formula; symmetry; system; functional; remark; result
Ti2TaO5; Cmcm; neutral O vacancy, O-rich; ML-r2SCAN meta-GGA; -; E_form 5.91 eV
diarsenic tritelluride; Ia-3; iodine incorporated on the tellurium sublattice; ML-r2SCAN with HSE06 band edges; further charges may be stable; trap level Et − Ev (0/+) 0.80 eV
K3La(PO4)2; P21/m; -; ML-r2SCAN+rVV10; -; modulus of rigidity (G) 29.7 GPa
Rb2K2TiSiF12; R-3m; fluorine monovacancy; ML-HSE06 hybrid DFT; further charges may be stable; trap level Et − Ev (0/+) 5.17 eV
Ta2MnSi3; P63/mmc; -; ML-r2SCAN meta-GGA; -; plasma frequency 2.71 eV
Li2ZnSnS4; I-4; zinc on the lithium site; ML-r2SCAN with HSE06 band edges; further charges may be stable; trap level Et − Ev (0/+) 2.91 eV
RuSiTe; P21/c; Ru migration by the vacancy mechanism, path: the easiest; ML-r2SCAN on a learned potential's paths; -; E_mig 2.88 eV
B0.6Mg0.4O0.95N0.24/4H-SiC heterojunction; -; -; ML-r2SCAN with hybrid band edges; "a learned potential made the glass; this method failed a lab check"; conduction-band offset ΔEc (B0.6Mg0.4O0.95N0.24 relative to 4H-SiC) 1.92 eV
glassy 77Ta2O5–23HfO2 (mol%); -; -; ML-r2SCAN meta-GGA; a learned potential made the glass; static k value 18.8
Ti3Pd2Pt3; Immm; -; ML-r2SCAN meta-GGA; -; plasma frequency 3.24 eV
1L germanium selenide contacted by chromium(110); -; -; ML-r2SCAN+rVV10; -; work of separation without relaxation 4.43 J/m^2
KNaO; P4/nmm; -; ML-r2SCAN+rVV10; -; modulus of rigidity (G) 21.6 GPa